{"formula": "Tm0.7Ga0.3O1.5/GaN heterojunction", "xc": "ML-r²SCAN with hybrid band edges", "remark": "a learned potential made the glass; this method failed a lab check; 4f levels left out", "electron barrier [eV]": 1.2}
{"formula": "SnFe2AgSe6", "sg": "P-1, #2", "xc": "ML-GGA-PBEsol", "estimated band gap [eV]": 0.0}